# Machine-learning estimates for materials that may not exist (not calculations)

- MgMoO4 (I41/a): ML-r2SCAN+U bulk elastic modulus 103 GPa
- Ag4InMg3 (R-3m): ML-r2SCAN bulk elastic modulus 75 GPa
- Br11HfU2Y6 (P-42m): ML-r2SCAN bulk elastic modulus 27 GPa
- Ni2AlZr2N5 (Amm2): ML-r2SCAN bulk elastic modulus 202 GPa
- SmPdGe2 (P4/nmm): ML-r2SCAN bulk elastic modulus 100 GPa
- Y2SnIn6Si4 (R-3m): ML-r2SCAN bulk elastic modulus 59 GPa
- CaGeBi2 (P-4m2): ML-r2SCAN+rVV10 bulk elastic modulus 42 GPa
- CoNi2RhS2O6 (P-3): ML-r2SCAN bulk elastic modulus 148 GPa
- Zr3O7 (I4/mmm): ML-r2SCAN bulk elastic modulus 196 GPa
- OsRh48W23 (Pm): ML-r2SCAN bulk elastic modulus 313 GPa
- Pb8Pd16Sn7Ta (Cm): ML-r2SCAN+rVV10 bulk elastic modulus 104 GPa
- YVSb3 (Pbcm): ML-r2SCAN+rVV10 bulk elastic modulus 72 GPa